# Learned estimates of DFT results for real and hypothetical materials (not first-principles results)

Crystal  Space group  Functional  66 component of the elastic stiffness tensor in Voigt notation [GPa]
CdV$_{8}$Al$_{20}$  #6  ML-r2SCAN+U+rVV10  95.2
MgPd4P2  I4  ML-r2SCAN  31.8
SrCaZnSbP  #36  ML-r2SCAN+rVV10  37.1
PdGa$_{6}$Au  #123  ML-r2SCAN  22.8
Zn$_{3}$Mn$_{8}$In  #8  ML-r2SCAN  62.5
Sr2La2GaCu8Rh7  Amm2  ML-r2SCAN  42.2
Cr2Ni9Se  P4/mmm  ML-r2SCAN  117.1
Sr$_{2}$Ir$_{3}$Ga$_{4}$Y$_{2}$  #65  ML-r2SCAN  36.3
ZrFeAl$_{4}$Zn$_{2}$  #123  ML-r2SCAN  76.7
Ba3CuZn  Cmcm  ML-r2SCAN  8.2
ordered PtIn$_{0.5}$Al$_{0.5}$  #69  ML-r2SCAN  63.3
CaGdTl$_{2}$  #38  ML-r2SCAN  39.6